Rough figures, taken from calculations and perturbed at random

A substitutional Li impurity at the Zn site next to a substitutional Si impurity at the Ga site (Li_Zn–Si_Ga) in Ga1 In1 O4 Zn1 (space group P2/m) (ordered alloy phase) was studied in approximate DFT-HSE06, where its binding energy (positive if they attract) (between neutral defects) equals 2.74 eV.
Within approximate DFT-HSE06, Mg on Si's site next to P on Si's site in alpha-quartz SiO2 (space group P3221) is found to have a transition level above valence band (0/-1) of 2.2 eV.
An Au substitutional next to a S substitutional (Au_Si–S_Si) in diamond cubic Si was studied in approximate DFT-HSE06, where its binding energy (positive if they attract) (between neutral defects) equals 2.31 eV.
A substitutional Zr impurity at the Ga site next to an O vacancy defect (Zr_Ga–Vac_O) in beta-Ga2O3 (space group C2/m) was studied in approximate DFT-HSE06 (remark: Zr_Ga–v_O(+3) has rearranged away from the named sites), where its binding energy (positive if they attract) (Zr_Ga(+1) + v_O(+2) → Zr_Ga–v_O(+3)) equals -0.03 eV.